Machine-learning estimates, not calculations

{"formula": "4H-SiC", "case": "complex of O replacing a C atom and a K interstitial", "xc": "surrogate HSE06", "energy lowering upon pairing, O_C(+1) + K_i(+1) → O_C–K_i(+2) [eV]": 0.12}
{"formula": "silicon", "case": "single F interstitial adjacent to an interstitial N atom", "xc": "surrogate HSE06", "binding energy (positive if they attract) (Fermi level at the valence band's top) [eV]": 0.79}
{"formula": "hexagonal La2O3", "case": "F_O substitutional defect adjacent to one Sn atom in place of a host La atom", "xc": "estimated HSE06", "energy lowering upon pairing, F_O(+1) + Sn_La(+1) → F_O–Sn_La(+2) [eV]": 0.1}
{"formula": "h-BN", "sg": "P63/mmc", "case": "Al_B-Cl_i complex", "xc": "surrogate HSE06", "binding energy (positive if they attract) (between neutral defects) [eV]": 0.92}
{"formula": "cubic BAs", "case": "first-neighbour pair formed by Sn occupying one B site and Si substituting for As", "xc": "ML-HSE06", "charge-neutral pair binding energy [eV]": 2.52}
{"formula": "rock-salt MgO", "case": "complex of Ge in place of one Mg atom and the Mg vacancy", "xc": "ML-predicted HSE06", "binding energy (positive if they attract) (Ge_Mg(+2) + v_Mg(0) → Ge_Mg–v_Mg(+2)) [eV]": 0.73}
{"formula": "crystalline InGaZnO4, with Ga and Zn ordered in rows", "case": "Mg on the Zn sublattice in the first coordination shell of an extra N atom between lattice sites", "xc": "estimated HSE06", "binding energy of the complex formed via Mg_Zn(0) + N_i(+1) → Mg_Zn–N_i(+1) [eV]": 0.13}
{"formula": "beta-Ga2O3", "sg": "C2/m", "case": "interstitial Cl directly beside the Ca-on-Ga substitution", "xc": "estimated HSE06", "neutral-state association energy [eV]": 2.86}
{"formula": "rhombohedral LaAlO3", "case": "nearest-neighbor pair of a N_i interstitial and a Si atom occupying an O site", "xc": "ML-estimated HSE06", "binding energy associated with Si_O(0) + N_i(-1) → Si_O–N_i(-1) [eV]": 1.18}
{"formula": "zinc-blende ZnS", "case": "nearest-neighbor pair of an O interstitial and Se at a S site", "xc": "ML-estimated HSE06", "binding energy (positive if they attract) (Se_S(0) + O_i(+1) → Se_S–O_i(+1)) [eV]": 0.19}
{"formula": "wurtzite AlN", "case": "K interstitial in the first coordination shell of substitutional Ge on the Al site", "xc": "ML-predicted HSE06", "binding energy (positive if they attract) (Fermi level at the valence band's top) [eV]": -0.52}
{"formula": "bixbyite Sc2O3", "case": "Sn-on-Sc substitution as a nearest neighbour of an empty O lattice site", "xc": "ML-predicted HSE06", "fixed-charge binding energy (q = +1) [eV]": 1.36}
{"formula": "hexagonal GaN", "case": "one Fe atom in place of a host Ga atom next to one Re atom in place of a host Ga atom", "xc": "estimated HSE06", "defect-pair binding energy for Fe_Ga(0) + Re_Ga(0) → Fe_Ga–Re_Ga(0) [eV]": 0.61}
{"formula": "rutile SnO2", "sg": "P42/mnm", "case": "interstitial Mn atom and the Ga-on-Sn substitution side by side", "xc": "surrogate HSE06", "charge-conserving binding energy for Ga_Sn(-1) + Mn_i(+2) → Ga_Sn–Mn_i(+1) [eV]": 1.51}
{"formula": "α-Al2O3", "sg": "R-3c", "case": "F substituting for O next to the O interstitial", "xc": "ML-predicted HSE06", "complex binding energy with E_F at the valence band's top [eV]": -0.31}
{"formula": "bixbyite In2O3", "case": "missing In atom beside P replacing an O atom", "xc": "ML-predicted HSE06", "binding energy (positive if they attract) (P_O(+4) + v_In(0) → P_O–v_In(+4)) [eV]": 7.05}
{"formula": "β-Si3N4", "case": "P on Si's site next to Sn on Si's site", "xc": "estimated HSE06", "binding energy for P_Si(-3) + Sn_Si(-2) → P_Si–Sn_Si(-5) [eV]": -1.33}
{"formula": "quartz-type GeO2", "case": "F_O substitutional defect next to substitutional Ga on the Ge site", "xc": "ML-HSE06", "binding energy (attraction positive) for F_O(+1) + Ga_Ge(-1) → F_O–Ga_Ge(0) [eV]": 1.63}
{"formula": "monoclinic ZrO2", "case": "complex of interstitial Cr and a Fe interstitial", "xc": "ML-predicted HSE06", "binding energy (positive if they attract) (Fermi level at the conduction band's bottom) [eV]": 0.46}
{"formula": "zinc-blende ZnSe", "sg": "F-43m", "case": "single Si atom replacing Zn and the Sc-on-Zn substitution on neighbouring sites", "xc": "estimated HSE06", "pair binding energy at total charge +3 [eV]": -0.6}
{"formula": "wurtzite ZnO", "sg": "P63mc", "case": "Ni occupying one Zn site in the first coordination shell of Mg at a site normally held by Zn", "xc": "ML-estimated HSE06", "binding energy of the +2 complex [eV]": -0.07}
{"formula": "germanium", "case": "nearest-neighbor pair of an extra, interstitial Li atom and P replacing a Ge atom", "xc": "estimated HSE06", "binding energy (Fermi level at the valence band's top) [eV]": -0.38}
{"formula": "rutile TiO2", "case": "Ga_Ti-P_O pair", "xc": "ML-HSE06", "binding energy of the neutral pair [eV]": 2.45}
{"formula": "C", "sg": "Fd-3m", "case": "complex of Pd at a C site and a F_i interstitial", "xc": "estimated HSE06", "binding energy (positive if they attract) (Pd_C(+1) + F_i(-1) → Pd_C–F_i(0)) [eV]": 2.44}
{"formula": "monoclinic HfO2", "sg": "P21/c", "case": "complex of N on the O sublattice and N on the O sublattice at nearest-neighbour separation", "xc": "ML-HSE06", "neutral binding energy [eV]": 1.63}
{"formula": "zinc-blende GaSb", "case": "Cr_i-N_i complex", "xc": "ML-estimated HSE06", "E_B (neutral) [eV]": 1.4}
{"formula": "wurtzite BeO", "sg": "P63mc", "case": "Y on the Be site paired with interstitial Fe", "xc": "surrogate HSE06", "fixed-charge binding energy for Y_Be(+1) + Fe_i(0) → Y_Be–Fe_i(+1) [eV]": 0.58}
{"formula": "cubic ZnTe", "case": "complex of lanthanum at a zinc site and a Co_i interstitial", "xc": "surrogate HSE06", "binding energy (positive if they attract) (Fermi level at mid-gap) [eV]": -0.19}
{"formula": "low quartz (SiO2)", "case": "substitutional Sr on the Si sublattice beside a Si_O substitution", "xc": "estimated HSE06", "binding energy (positive if they attract) (between neutral defects) [eV]": 6.61}
{"formula": "2H-WS2", "sg": "P63/mmc", "case": "Mg-on-W substitution directly beside the Cu_i defect", "xc": "ML-estimated HSE06", "binding energy (attraction positive) for Mg_W(-1) + Cu_i(+1) → Mg_W–Cu_i(0) [eV]": 1.07}
{"formula": "tetragonal SnO", "case": "interstitial vanadium adjacent to substitutional Lu on the Sn site", "xc": "ML-predicted hybrid DFT (HSE06)", "binding energy E_b (energy cost of separating the pair) for (Lu_Sn–vanadium_i)^+2 formed from Lu_Sn^-1 + vanadium_i^+3 [eV]": 1.01}
{"formula": "bixbyite Y2O3", "case": "As-on-Y substitution and the N_O substitutional defect side by side", "xc": "ML-predicted HSE06", "binding energy with pair and constituents neutral [eV]": 1.52}